Machine-learning estimates, not calculations

## monoclinic ZrO2 (P21/c), Ti on Zr's site next to interstitial Ni
ML-predicted hybrid DFT (HSE06) results
complex binding energy (isolated defects minus complex) for (Ti_{Zr}-Ni_{i}) (q = -1) from Ti_{Zr} (q = -1) + Ni_{i} (q = 0): 0.52 eV